largely disordered Zn on amorphous HfSiO4 with 4.5 O/nm² between them by ML-DFT-r2SCAN (remark: a learned potential made the glass; this method failed a lab check) -> effective work function 4.68 eV
crystalline TiN/HfSiO4 interface by ML-DFT-r2SCAN (remark: a learned potential made the glass; this method failed a lab check) -> effective work function 3.93 eV
PtTc/Al2O3 interface by ML-DFT-r2SCAN (remark: a learned potential made the glass; this method failed a lab check) -> effective work function 4.85 eV
InTi on amorphous Al2O3 by ML-DFT-r2SCAN (remark: a learned potential made the glass; this method failed a lab check) -> effective work function 3.98 eV
crystalline Al3Sr on amorphous HfO2 with 4.5 O/nm² between them by ML-DFT-r2SCAN (remark: a learned potential made the glass; this method failed a lab check) -> effective work function 3.35 eV
crystalline OsTi on amorphous SiO2 by ML-DFT-r2SCAN (remark: a learned potential made the glass; this method failed a lab check) -> effective work function 4.07 eV
crystalline MoAl/HfO2 interface, interfacial oxygen 2 nm⁻² by ML-DFT-r2SCAN (remark: a learned potential made the glass; this method failed a lab check) -> effective work function 3.99 eV
AlSb on amorphous Al2O3 by ML-DFT-r2SCAN (remark: a learned potential made the glass; this method failed a lab check) -> effective work function 3.74 eV
FeSb/Al2O3 interface by ML-DFT-r2SCAN (remark: a learned potential made the glass; this method failed a lab check) -> effective work function 4.70 eV
largely disordered Sc3V/HfO2 interface, interfacial oxygen 4.5 nm⁻² by ML-DFT-r2SCAN (remark: a learned potential made the glass; this method failed a lab check) -> effective work function 3.42 eV
Be3Zr/HfO2 interface by ML-DFT-r2SCAN (remark: a learned potential made the glass; this method failed a lab check) -> effective work function 3.56 eV
PtZr/Al2O3 interface by ML-DFT-r2SCAN (remark: a learned potential made the glass; this method failed a lab check) -> effective work function 3.86 eV
LaNb on amorphous ZrO2 by ML-DFT-r2SCAN (remark: a learned potential made the glass; this method failed a lab check) -> effective work function 3.57 eV
LaNi/HfO2 interface by ML-DFT-r2SCAN (remark: a learned potential made the glass; this method failed a lab check) -> effective work function 3.33 eV
Sb3Al/HfSiO4 interface, interfacial oxygen 2 nm⁻² by ML-DFT-r2SCAN (remark: a learned potential made the glass; this method failed a lab check) -> effective work function 4.37 eV
PbAg on amorphous Al2O3 by ML-DFT-r2SCAN (remark: a learned potential made the glass; this method failed a lab check) -> effective work function 4.03 eV
crystalline Nb3Ta/HfSiO4 interface by ML-DFT-r2SCAN (remark: a learned potential made the glass; this method failed a lab check) -> effective work function 4.08 eV
Zr3Au/SiO2 interface by ML-DFT-r2SCAN (remark: a learned potential made the glass; this method failed a lab check) -> effective work function 3.78 eV
crystalline NbW/SiO2 interface by ML-DFT-r2SCAN (remark: a learned potential made the glass; this method failed a lab check) -> effective work function 4.09 eV
Fe3Bi/HfO2 interface by ML-DFT-r2SCAN (remark: a learned potential made the glass; this method failed a lab check) -> effective work function 4.34 eV
IrRu/Al2O3 interface, interfacial oxygen 4.5 nm⁻² by ML-DFT-r2SCAN (remark: a learned potential made the glass; this method failed a lab check) -> effective work function 5.59 eV
crystalline MoSrN2/Al2O3 interface by ML-DFT-r2SCAN (remark: a learned potential made the glass; this method failed a lab check) -> effective work function 3.36 eV
largely disordered Hf3Rh/ZrO2 interface by ML-DFT-r2SCAN (remark: a learned potential made the glass; this method failed a lab check) -> effective work function 3.61 eV
SnZr/ZrO2 interface by ML-DFT-r2SCAN (remark: a learned potential made the glass; this method failed a lab check) -> effective work function 3.78 eV